Surrogate-model predictions

Task: estimate the ML-estimated HSE06 result for the Ru_C–V_C complex carrying total charge -1 in SiC (3C).
Answer: kinetic barrier to long-range diffusion 4.7 eV

Q: What does estimated HSE06 give for a complex of one Ag atom in place of a host B atom and one Zr atom in place of a host B atom at nearest-neighbour separation in hexagonal BN?
A: The binding energy of the 0 complex is 1.76 eV.

Task: estimate the surrogate HSE06 result for a nearest-neighbor pair of a sodium interstitial and hafnium substituting for gallium in wurtzite GaN [P63mc].
Answer: neutral binding energy -0.38 eV

Task: estimate the estimated HSE06 result for a single Sn atom replacing Hf immediately neighbouring a single K interstitial in monoclinic HfO2.
Answer: binding energy of the -1 complex 0.8 eV

Task: estimate the ML-estimated HSE06 result for a single Al vacancy with one Nb atom in place of a host Al atom as its nearest neighbour in α-Al2O3 (remark: shallow levels aren't counted).
Answer: energy of the +3/+2 transition above the valence band top 0.05 eV

Task: estimate the surrogate HSE06 result for a Cu atom at an interstitial site paired with an extra, interstitial Ni atom in monoclinic ZrO2.
Answer: energy released by the reaction Cu_i(+2) + Ni_i(+3) → Cu_i–Ni_i(+5) -0.93 eV

Q: What does estimated HSE06 give for Mn on Al's site next to a vacancy of Al in wurtzite AlN?
A: The complex binding energy, Mn_Al(-1) + v_Al(-3) → Mn_Al–v_Al(-4) is -1.37 eV.